Estimates, from a fitted model

# ML-estimated band gap [eV]; ML-estimated highest phonon frequency [THz]; ML-estimated Debye characteristic temperature [kelvin]; ML-estimated volume per atom [Å³/atom]
Cd0.4Sr0.6O | 3.3, 14, 381, 15.31
K₄Nb₂Se₁₁ | 1.8, 9.6, 165, 29.2
Tm₂Se₁.₁Te₁.₉ | 1.2, 5.3, 197, 30.2
BaTa₀.₀₅Nb₀.₉₅NO₂ | 1.9, 23, 412, 14.30
Ba₃AgZrS₆ | 2.1, 11, 249, 26.2
Sr₃Sb₂S₇ | 2.1, 11, 238, 25.9
K₂SnH₂I₄O | 2.8, 44, 121, 30.3
LiCaN₀.₈₅As₀.₁₅ | 1.9, 18, 532, 15.31